The (112) surface of La$_{2}$ZnAl$_{7}$ intermetallic (P-4m2) was studied in ML-r2SCAN meta-GGA, where its surface energy σ equals 0.9 J/m^2. The (20-1) surface of Zn23O16 (P1) was studied in ML-r2SCAN meta-GGA, where its surface energy σ equals 0.7 J/m^2. Within ML-r2SCAN+rVV10, Tl$_{4}$Sr$_{4}$TeNi$_{7}$(10-14) surface (R3m) is found to have a surface energy σ of 0.9 J/m^2. Within ML-r2SCAN meta-GGA, the (10-11) surface of thallium gallium phosphide TlGa$_{2}$P (R-3m) is found to have a surface energy σ of 0.4 J/m^2. Within ML-r2SCAN meta-GGA, the (001) surface of hafnium nickel germanide Hf$_{3}$Ni$_{4}$Ge$_{4}$ (Immm) is found to have a surface energy σ of 1.9 J/m^2. Within ML-RPBE, the (001) surface of CoAu intermetallic (Cmcm) is found to have a surface energy σ of 0.8 J/m^2. The (101) surface of lanthanum carbide La$_{4}$C$_{5}$ (Pbam) was studied in ML-r2SCAN meta-GGA, where its surface energy σ equals 0.9 J/m^2. Within ML-r2SCAN+rVV10, the (110) surface of LiPbGaO4 (P4322) is found to have a surface energy σ of 1.1 J/m^2. Within ML-r2SCAN meta-GGA, the (112) surface of yttrium cobalt aluminum boride YCo$_{2}$Al$_{2}$B (P4/mmm) is found to have a surface energy σ of 1.9 J/m^2. Within ML-r2SCAN meta-GGA, the (013) surface of FePd$_{3}$ intermetallic (Immm) is found to have a surface energy σ of 1.7 J/m^2. TlHgGeS$_{3}$(111) surface (Cmce) was studied in ML-r2SCAN+rVV10, where its surface energy σ equals 0.3 J/m^2. The (103) surface of YAuGa6 (P4/mmm) was studied in ML-r2SCAN meta-GGA, where its surface energy σ equals 0.7 J/m^2. Within ML-r2SCAN+rVV10, the (110) surface of Ba8SrGe2B2O14 (P1) is found to have a surface energy σ of 0.8 J/m^2. The (001) surface of lanthanum zinc oxide La$_{2}$ZnO$_{4}$ (Pnma) was studied in ML-r2SCAN meta-GGA, where its surface energy σ equals 0.8 J/m^2. Within ML-r2SCAN meta-GGA, the (10-14) surface of GaLa intermetallic (R3m) is found to have a surface energy σ of 0.9 J/m^2. The (011) surface of chromium magnesium oxide CrMgO$_{2}$ (Ima2) was studied in ML-r2SCAN meta-GGA, where its surface energy σ equals 1.3 J/m^2.